Estimated by a model fitted to DFT

ferroelectric orthorhombic hafnium dioxide, La_Hf–Niᵢ pair by ML-predicted HSE06 → association energy for La_Hf′ + Niᵢ′′ -> (La_Hf-Niᵢ)′′′ (positive means attraction) 0.27 eV
zinc blende ZnS, F_S–O_S pair by ML-estimated HSE06 (remark: shallow levels aren't counted) → (+1/-1) thermodynamic transition level below the conduction band edge 0.68 eV
cubic scandium(III) oxide, pair made of Be incorporated on the Sc sublattice and a vanadium interstitial by ML-HSE06 → association energy for Fermi level at the conduction band minimum (positive means attraction) 0.8 eV
wurtzite gallium mononitride (space group No. 186), Be_Ga–Nb_Ga pair by surrogate HSE06 → association energy for Be_Ga′ + Nb_Ga• -> (Be_Ga-Nb_Ga)× (positive means attraction) 0.66 eV
zinc blende gallium monoarsenide (space group No. 216), Be_Ga–La_Ga pair by surrogate HSE06 → association energy for Be_Ga′ + La_Ga× -> (Be_Ga-La_Ga)′ (positive means attraction) 0.21 eV
cubic boron monoarsenide (space group No. 216), pair made of an As-on-B antisite and a vanadium interstitial by ML-predicted HSE06 (remark: shallow levels aren't counted) → (+1/0) thermodynamic transition level above the valence band edge 1.29 eV
hexagonal boron nitride, Liᵢ–Mnᵢ pair by ML-estimated HSE06 → association energy for Fermi level at the conduction band minimum (positive means attraction) 1.39 eV
zinc-blende AlAs (space group F-43m), Ge on Al's site next to a vacancy of Al by surrogate HSE06 → association energy for Ge_Al• + V_Al′ -> (Ge_Al-V_Al)× (positive means attraction) 0.53 eV
calcium difluoride (space group No. 225), C_F–Fᵢ pair by ML-estimated HSE06 → association energy for C_F••• + Fᵢ′ -> (C_F-Fᵢ)•• (positive means attraction) 3.88 eV
Al2O3 (space group R-3c), Sn migration by the interstitial mechanism, corundum, charge +2 by surrogate r2SCAN → migration barrier 2.47 eV
beta-trisilicon tetranitride (space group No. 176), Hf_Si–P_Si pair by ML-HSE06 → association energy for Fermi level in the middle of the gap (positive means attraction) 0.27 eV
YOF (space group R-3m), W migration by the interstitial mechanism, rhombohedral, charge +2 by ML-predicted HSE06 → migration barrier 1.7 eV
tetragonal strontium titanium oxide (space group No. 140), La_Ti–Liᵢ pair by ML-estimated HSE06 → association energy for Fermi level at the host's own trapped hole's level (positive means attraction) 0.01 eV
β-gallia (space group No. 12), Cuᵢ–Gaᵢ pair by surrogate HSE06 (remark: shallow levels aren't counted) → (+4/+2) thermodynamic transition level above the valence band edge 2.71 eV
rhombohedral perovskite lanthanum aluminum oxide, F_O–Coᵢ pair by surrogate HSE06 → association energy for neutral pair from neutral constituents (positive means attraction) 0.72 eV
diamond (carbon), Be_C–Be_C pair by surrogate HSE06 → association energy for Be_C′ + Be_C× -> (Be_C-Be_C)′ (positive means attraction) 3.39 eV